# Surrogate-model predictions for materials that may not exist (not simulated directly)

Compound & Space group & System & Theory & κ$_{L}$ (avg., isotopically pure, 300 K, r2SCAN-BTE) [W m-1 K-1] \\
\hline
Be3AlIn2GaAs6 & P21 & temperature: 300 & ML-DFT (r2SCAN) & 18.7 \\